compound  symmetry  functional  birefringence Δn at 589 nm
Mn$_{2}$ScO$_{7}$As  Cmcm  ML-r2SCAN+U shifted to the HSE06 gap  0.189
RhInCa$_{2}$O$_{6}$  P2$_{1}$/c  ML-r2SCAN shifted to the HSE06 gap  0.77
RaMgK$_{2}$F$_{6}$  I4/mmm  ML-r2SCAN+U shifted to the HSE06 gap  0.0038
PuSrCs$_{2}$O$_{4}$  P2/m  ML-r2SCAN shifted to the HSE06 gap + spin-orbit coupling  0.124
PdCsK$_{2}$F$_{6}$  I4/mmm  ML-r2SCAN shifted to the HSE06 gap  0.048
Zn$_{2}$SrPbF$_{8}$  I$\bar{4}$  ML-r2SCAN shifted to the HSE06 gap  0.0053
Al$_{2}$EuGe$_{2}$Se$_{8}$  P$\bar{3}$  ML-r2SCAN shifted to the HSE06 gap  0.120
Pb$_{2}$RuO$_{4}$Cl  P2$_{1}$/c  ML-r2SCAN shifted to the HSE06 gap + spin-orbit coupling  0.36
V$_{2}$Ni$_{2}$O$_{7}$  P$\bar{1}$  ML-r2SCAN shifted to the HSE06 gap  0.152
GaMg$_{2}$NaTe$_{4}$  I$\bar{4}$2m  ML-r2SCAN+rVV10 shifted to the HSE06 gap  0.046
NiSc$_{2}$Se$_{4}$  C2/m  ML-r2SCAN shifted to the HSE06 gap  0.47
Ga$_{2}$CaSrS$_{6}$  I$\bar{4}$m2  ML-r2SCAN+rVV10 shifted to the HSE06 gap  0.200
AlCoNaSe$_{3}$  P2$_{1}$/m  ML-r2SCAN shifted to the HSE06 gap  0.58
Cu$_{13}$U$_{2}$NpO$_{13}$  P$\bar{3}$m1  ML-r2SCAN+U shifted to the HSE06 gap  0.222
Ta$_{2}$CaK$_{2}$O$_{7}$  I4/mmm  ML-r2SCAN shifted to the HSE06 gap  0.048
MoCaO$_{4}$  I4$_{1}$/a  ML-r2SCAN shifted to the HSE06 gap  0.054
Sn$_{3}$Co$_{4}$GaZn$_{4}$F$_{24}$  R3  ML-r2SCAN+U shifted to the HSE06 gap  0.0131
CH$_{4}$RaN$_{6}$O$_{4}$  P$\bar{1}$  ML-r2SCAN+rVV10 shifted to the HSE06 gap  0.33
TiTeF8  P21  ML-r2SCAN+rVV10 shifted to the HSE06 gap  0.074
ZrBa$_{2}$H$_{8}$  Pnma  ML-r2SCAN shifted to the HSE06 gap  0.067
WLi$_{2}$O$_{3}$  C2/m  ML-r2SCAN+rVV10 shifted to the HSE06 gap  0.98
BAsO$_{4}$  Pm  ML-r2SCAN shifted to the HSE06 gap  0.029
Ba2BiNbO6  C2/m  ML-r2SCAN shifted to the HSE06 gap  0.0146
Mg2MnF6  P-31m  ML-r2SCAN shifted to the HSE06 gap  0.0063